Estimated by a model fitted to DFT

[ML-predicted HSE06 hybrid DFT] polar orthorhombic hafnium oxide (Pca21), silicon–boron defect pair (Si_Hf–B_Hf): binding energy (positive if they attract) (B_Hf(-1) + Si_Hf(0) → B_Hf–Si_Hf(-1)) = 0.92 eV